Within ML-DFT (r2SCAN), Pd₂RhY₅ (space group No. 139) is found to have a ΔEf of -0.63 eV atom⁻¹. Within ML-r²SCAN+rVV10, RbAuPSe2S (space group C2/m) is found to have a ΔEf of -0.60 eV atom⁻¹. Al₆Cu₃U (space group No. 156) was studied in ML-DFT (r2SCAN), where its ΔEf equals -0.23 eV atom⁻¹. Within ML-r²SCAN+rVV10, PtGeAsO (space group No. 157) is found to have a ΔEf of -0.63 eV atom⁻¹. Within ML-DFT (r2SCAN), Zn₂Ir₂Ba (space group No. 139) is found to have a ΔEf of -0.25 eV atom⁻¹. Within ML-DFT (r2SCAN), Au₄PtLu₅ (space group No. 123) is found to have a ΔEf of -0.99 eV atom⁻¹. Within ML-HSEsol, ZnTaAsO6 (space group P312) is found to have a ΔEf of -1.97 eV atom⁻¹. Within ML-DFT (r2SCAN), AlMg₂LiS₄ (space group No. 121) is found to have a ΔEf of -1.56 eV atom⁻¹. Nb₂Sb (space group No. 129) was studied in ML-r²SCAN+D4, where its ΔEf equals -0.24 eV atom⁻¹. Sr8Be2GeSi5O16(BO3)4 (space group P2) was studied in ML-DFT (r2SCAN), where its ΔEf equals -3.06 eV atom⁻¹. Within ML-DFT (r2SCAN), MgZn3F8 (space group Pm-3m) is found to have a ΔEf of -2.85 eV atom⁻¹. InCdPSe (space group No. 30) was studied in ML-DFT (r2SCAN), where its ΔEf equals -0.55 eV atom⁻¹. Mn24Co24Sb15As5S12 (space group P3m1) was studied in ML-DFT (r2SCAN), where its ΔEf equals -0.38 eV atom⁻¹. Within ML-DFT (r2SCAN), Ca2FeZnC (space group P63mc) is found to have a ΔEf of -0.06 eV atom⁻¹. Within ML-DFT (r2SCAN), MnVSrAs₂ (space group No. 119) is found to have a ΔEf of -0.85 eV atom⁻¹. Pt₃Pd₁₃In₃Sc₃Li₂ (space group No. 174) was studied in ML-DFT (r2SCAN), where its ΔEf equals -0.71 eV atom⁻¹. Ba11Sr3 (space group R-3m) was studied in ML-DFT (r2SCAN), where its ΔEf equals 0.00 eV atom⁻¹. Within ML-DFT (r2SCAN), C₃O₇ (space group No. 15) is found to have a ΔEf of -0.92 eV atom⁻¹. Within ML-r²SCAN+rVV10, LaYGeS (space group R3m) is found to have a ΔEf of -1.73 eV atom⁻¹. InGa15N16 (space group P-3m1) was studied in ML-DFT (r2SCAN), where its ΔEf equals -0.54 eV atom⁻¹. Ni4O3 (space group Pmmn) was studied in ML-DFT (r2SCAN), where its ΔEf equals -0.83 eV atom⁻¹. SbN (space group No. 29) was studied in ML-SCAN, where its ΔEf equals 0.24 eV atom⁻¹. AgNiCr (space group No. 65) was studied in ML-DFT (r2SCAN), where its ΔEf equals 0.13 eV atom⁻¹. ordered BaTe₀.₅Se₀.₅ (space group No. 59) was studied in ML-r²SCAN+rVV10, where its ΔEf equals -2.24 eV atom⁻¹. Within ML-DFT (r2SCAN), Ti6Pd5Cu (space group I4/m) is found to have a ΔEf of -0.45 eV atom⁻¹. Within ML-r²SCAN+rVV10, Ta3CrAs3 (space group Pm) is found to have a ΔEf of -0.45 eV atom⁻¹. VNaO₂F₂ (space group No. 7) was studied in ML-r²SCANh, where its ΔEf equals -2.82 eV atom⁻¹. SrPtAl3 (space group Pnma) was studied in ML-DFT (r2SCAN), where its ΔEf equals -0.73 eV atom⁻¹. Laves phase Cu₃Mg₂Si was studied in ML-DFT (r2SCAN), where its ΔEf equals -0.23 eV atom⁻¹. FeVTe₃O₁₃ (space group No. 2) was studied in ML-hybrid DFT (HSE06), where its ΔEf equals -1.21 eV atom⁻¹. Within ML-DFT (r2SCAN), ordered Ba₀.₇₅Sr₀.₂₅Ga₄Pt (space group No. 1) is found to have a ΔEf of -0.58 eV atom⁻¹. Within ML-r²SCAN+rVV10, SiAs2Te4 (space group P42/m) is found to have a ΔEf of 0.02 eV atom⁻¹.